A fitted model's guesses for possibly hypothetical materials

compound; space group; method; electron effective mass [m₀]
K3BWS4O; P-6m2, #187; ML-r2SCAN+rVV10; 1.41
As2Te2O9; Cc, #9; ML-r2SCAN meta-GGA; 1.27
GdGaSe2; P2/m; ML-r2SCAN+rVV10; 0.61
K2BaPuO4; P2/m, #10; ML-r2SCAN meta-GGA; 8.6